These calculated values have been blurred a little, so none is exact

B1 MgO, nitrogen–nitrogen complex (N_{O}–N_{O}) / approximate HSE (remark: N_O–N_O(+4) may not be converged) / charge-state transition level (4+/3+) referenced to the VBM: 0.71 eV
AlAs (F4̄3m), interstitial iron diffusion, zinc-blende, charge state 0, unpaired electrons: 2 / approximate r²SCAN / 3D migration barrier: 0.5 eV
GeO2 (P42/mnm), Ga migration by the vacancy mechanism, rutile, on Ge's site, paired with a vacancy of Ge, charge -5 / approximate HSE (remark: The guest and the vacancy have formal charges of one sign, so they may repel, and be kept together only by the definition) / migration barrier height along [1 1̄ 0]: 2.55 eV
α-Al2O3 (R-3c), Hf on Al's site next to a vacancy of O / approximate HSE / charge-state transition level (0/−) under the CBM: 1.11 eV
ZrSiO₄ (I4₁/amd), phosphorus–nitrogen complex (P_{Si}–N_{O}) / approximate HSE / pair binding energy (energy released on pairing) for (N_{O}-P_{Si})′′ from N_{O}′ + P_{Si}′: 0.27 eV
monoclinic ZrO₂ (P2₁/c), niobium–gallium complex (Nb_{Zr}–Ga_{Zr}) / approximate HSE (remark: the host may rearrange around Ga_Zr–Nb_Zr(+2); the host may rearrange around Ga_Zr(+1)) / pair binding energy (energy released on pairing) for (Ga_{Zr}-Nb_{Zr})•• from Ga_{Zr}• + Nb_{Zr}•: 0.16 eV
InGaZnO₄ (P2/m), vacancy on the indium sublattice, modeled as an ordered alloy / approximate HSE / charge-state transition level (2−/3−) referenced to the VBM: 1.31 eV
wurtzite AlN (P63mc), Hf on Al's site next to interstitial N / approximate HSE / pair binding energy (energy released on pairing) for (Hf_{Al}-Nᵢ)• from Hf_{Al}• + Nᵢ×: 1.09 eV
ZnSe (F-43m), Ti migration by the interstitial mechanism, zinc-blende, charge +1, unpaired electrons: 3 / approximate HSE (remark: The search reached its limit of time before it had tried every likely hop, so a lower path is likelier than usual; If the spin changes on the way, to 1 unpaired electrons, the barrier in r2SCAN could be as low as 1.28 eV) / 3D migration barrier: 1.46 eV
fluorite CaF₂, vacancy on the calcium sublattice / approximate HSE (remark: the host may rearrange around v_Ca(0)) / charge-state transition level (0/−) under the CBM: 8.01 eV
monoclinic Ga₂O₃, nitrogen–hafnium complex (N_{O}–Hf_{Ga}) / approximate HSE / pair binding energy (energy released on pairing) for (Hf_{Ga}-N_{O})••• from Hf_{Ga}• + N_{O}••: -0.91 eV
zinc-blende Si₀.₅Ge₀.₅ (F4̄3m), oxygen–hydrogen complex (Oᵢ–Hᵢ), modeled as an ordered alloy / approximate HSE / pair binding energy (energy released on pairing) for (Hᵢ-Oᵢ)′ from Hᵢ′ + Oᵢ×: 0.02 eV
wurtzite ZnO (P63mc), Mg on Zn's site next to Sn on Zn's site / approximate HSE / pair binding energy (energy released on pairing) for n-type limit, E_F = E_c: -0.07 eV
anatase TiO2 (I41/amd), N on O's site next to a vacancy of O / approximate HSE (remark: N_O–v_O(+1) is lower with its parts further apart; a level of N_O–v_O may be missing) / pair binding energy (energy released on pairing) for neutral pair from neutral constituents: 2.27 eV
diamond cubic Si, vacancy–antimony complex (V_{Si}–Sb_{Si}) / approximate HSE / pair binding energy (energy released on pairing) for neutral pair from neutral constituents: 2.49 eV
4H-SiC (P63mc), N on C's site next to O on C's site / approximate HSE / pair binding energy (energy released on pairing) for E_F = E_v + E_g/2: -1.23 eV
GaN (P6₃mc), interstitial molybdenum diffusion, wurtzite, charge state +3, unpaired electrons: 3 / approximate HSE (remark: If the spin changes on the way, to 1 unpaired electrons, the barrier in r2SCAN could be as low as 1.70 eV; If the spin changes on the way, to 1 unpaired electrons, the barrier in HSE06 could be as low as 1.93 eV) / (0 0 1) in-plane migration barrier: 2.01 eV
cubic In₂O₃, titanium–nitrogen complex (Ti_{In}–N_{O}) / approximate HSE / charge-state transition level (3+/2+) referenced to the VBM: 1.18 eV
zinc-blende GaP, sulfur–magnesium complex (S_{P}–Mg_{Ga}) / approximate HSE / pair binding energy (energy released on pairing) for p-type limit, E_F = E_v: 0.34 eV
zinc-blende GaSb (F-43m), Te on Sb's site next to Zn on Ga's site / approximate HSE / pair binding energy (energy released on pairing) for (Te_{Sb}-Zn_{Ga})× from Te_{Sb}• + Zn_{Ga}′: 0.46 eV
monoclinic HfO2 (P21/c), C on O's site next to W on Hf's site / approximate HSE (remark: some electrons of C_O–W_Hf(-4) may be the host's own; C_O–W_Hf can rearrange into a lower defect) / charge-state transition level (3−/4−) referenced to the VBM: 5.74 eV
α-quartz SiO2 (P3221), P on Si's site next to P on Si's site / approximate HSE (remark: the host may rearrange around P_Si–P_Si(0)) / pair binding energy (energy released on pairing) for neutral pair from neutral constituents: 2.41 eV
ordered Hf₀.₅Zr₀.₅O₂ (Pc), lanthanum–gallium complex (La_{Zr}–Ga_{Hf}), modeled as an ordered alloy / approximate HSE (remark: the host may rearrange around Ga_Hf–La_Zr(0)) / charge-state transition level (0/2−) referenced to the VBM: 1.95 eV
c-BAs, hydrogen–arsenic complex (Hᵢ–As_{B}) / approximate HSE / acceptor ionization energy (0/−): 1.94 eV